Surrogate-model predictions

[ML-predicted HSE06] monoclinic HfO2, Fe_Hf-Li_i complex: binding energy for E_F pinned at the conduction band's bottom = 0.65 eV
[surrogate HSE06] wurtzite ZnO (space group P63mc), single Li interstitial as a nearest neighbour of one F atom in an interstitial position (remark: shallow levels aren't counted): +1/0 ionization level above the VBM = 0.15 eV
[ML-HSE06] bulk 2H-MoS2, Cl interstitial with a single La atom replacing Mo as its nearest neighbour (remark: shallow levels aren't counted): 0/-1 charge-state transition energy above the VBM = 1.23 eV
[ML-estimated HSE06] rhombohedral LaAlO3, Hf-on-Al substitution paired with a single Ti atom replacing La at nearest-neighbour distance (remark: shallow levels aren't counted): +1/0 level relative to the VBM = 4.3 eV
[ML-estimated HSE06] 4H-SiC, substitutional B on the C sublattice next to a Cr interstitial: binding energy for B_C(-1) + Cr_i(+1) → B_C–Cr_i(0) = 1.11 eV
[ML-HSE06] hexagonal La2O3, Mo_La-Y_La pair: charge-conserving binding energy for Mo_La(-2) + Y_La(0) → Mo_La–Y_La(-2) = 0.12 eV
[ML-r2SCAN] silicon, +2 state of Mn(i): activation energy for migration = 0.76 eV
[ML-predicted HSE06] α-Al2O3 (space group R-3c), lanthanum at an aluminum site paired with sodium substituting for aluminum: neutral-state association energy = 1.13 eV
[surrogate HSE06] fluorite CeO2, substitutional scandium on the cerium sublattice next to zirconium replacing a cerium atom: binding energy in the neutral charge state = 0.38 eV
[estimated HSE06] monoclinic ZrO2, complex of Lu substituting for Zr and the Sn-on-Zr substitution at nearest-neighbour separation: binding energy (positive if they attract) (Lu_Zr(0) + Sn_Zr(0) → Lu_Zr–Sn_Zr(0)) = 0.23 eV
[ML-predicted HSE06] β-Si3N4, P_Si-Li_i complex: fixed-charge binding energy for P_Si(-1) + Li_i(+1) → P_Si–Li_i(0) = 1.71 eV
[ML-predicted r2SCAN] TiSi2 (space group Fddd), Be migration by the vacancy mechanism, C54, on Ti's site, paired with a vacancy of Ti: migration barrier = 3.45 eV
[ML-predicted HSE06] Hf0.5Zr0.5O2 in hafnia's polar orthorhombic form, with Hf and Zr in alternate (001) planes, C on Zr's site next to Re on Zr's site (remark: shallow levels aren't counted): -3/-4 charge-state transition energy above the VBM = 4.98 eV
[surrogate HSE06] rutile TiO2 (space group P42/mnm), Mg_Ti substitution paired with a F_i interstitial: pair binding energy at total charge -3 = 0.1 eV
[surrogate HSE06] zinc-blende GaAs, interstitial F adjacent to P substituting for As: charge-conserving binding energy for P_As(0) + F_i(+1) → P_As–F_i(+1) = 0.35 eV
[ML-predicted HSE06] bixbyite In2O3 (space group Ia-3), extra Cu atom between lattice sites as a nearest neighbour of Hf at a site normally held by In (remark: shallow levels aren't counted): ε(+3/+2) − E_V = 1.02 eV
[ML-predicted r2SCAN] YOF, Fe on interstitial sites carrying total charge +3, rhombohedral: activation energy for migration = 2.23 eV
[ML-predicted HSE06] germanium, nearest-neighbour configuration of the Cl interstitial and Zn substituting for Ge: pair binding energy (Zn_Ge(-2) + Cl_i(+1) → Zn_Ge–Cl_i(-1)) = 1.03 eV
[surrogate r2SCAN] bixbyite Y2O3, As_int in the +5 charge state: hopping barrier for long-range diffusion = 2.15 eV
[ML-predicted HSE06] bulk 2H-WSe2, K on W's site next to Ti on W's site (remark: shallow levels aren't counted): -2/-3 charge-state transition energy above the VBM = 1.2 eV
[ML-predicted HSE06] α-quartz SiO2 (space group P3221), Cd on Si's site next to F on O's site: defect-pair binding energy for Cd_Si(-2) + F_O(-1) → Cd_Si–F_O(-3) = -0.51 eV
[ML-HSE06] BeO, Ti atom at an interstitial site [0], wurtzite: kinetic barrier to long-range diffusion = 1.01 eV
[ML-estimated HSE06] zinc-blende ZnS, Se on the S site paired with a S vacancy in the +2 charge state: migration barrier = 1.84 eV
[ML-estimated HSE06] Si2N2O (space group Cmc21), Ge replacing a Si atom paired with interstitial Na: binding energy (positive if they attract) (Fermi level at mid-gap) = 0.19 eV